Calculated results with some random noise added

approximate HSE06 gives migration of the As interstitial in HfO2 (P21/c, no. 14) (monoclinic, triply positive) a migration barrier (along [1 0 1]) of 3.17 eV.
approximate HSE06 gives the N-vacancy pair (N_O–Va_O) in α-quartz SiO2 a binding energy (positive if they attract) (N_O(-1) + v_O(0) → N_O–v_O(-1)) of 0.18 eV.
approximate HSE06 predicts that C on O's site next to N on O's site in HfZrO4 (Pc) (an ordered alloy) (remark: a level of C_O–N_O may be missing) has a binding energy (positive if they attract) (C_O(+2) + N_O(-1) → C_O–N_O(+1)) of 1.79 eV.
approximate HSE06 predicts that Ga-site Be in beta-Ga2O3 has a transition level above valence band (0/-1) of 1.26 eV.